| Compound | Symmetry | Theory | Mean electron effective mass [m_e] |
|---|---|---|---|
| monoclinic Co1 F5 Ga1 | C2/c, monoclinic | ML-r²SCAN+U | 4.6 |